Estimates for ideal, clean interfaces

Pnma ThS2(100) on Fm-3m SnF3(100)
functional: surrogate r2SCAN+rVV10
interface separation energy: 0.84 J/m²